ML estimates for known or invented materials (not first-principles results):

formula & space group & case & functional & remark & result \\
\hline
non-crystalline Al0.45Si0.28Ta0.27O1.486N0.283 & - & - & an ML model of a learned potential & - & density (d) 4.33 g/cm3 \\
BiGaCr2S6 & P21/m & - & ML-r²SCANh & without LO-TO splitting & highest optical phonon frequency at Γ 410 cm⁻¹ \\
Tl3SbS4 & I-43m & interstitial S (S_i) diffusion, path: the easiest & ML-HSE06 on a learned potential's paths & - & diffusion energy barrier 0.59 eV \\
AuSe2(112) surface & I4/mmm & - & ML-r²SCAN & - & work function 5.22 eV \\